TiAl on Ge(111) by ML-r²SCAN with HSE06 band edges (remark: this method failed a lab check) -> electron barrier 0.49 eV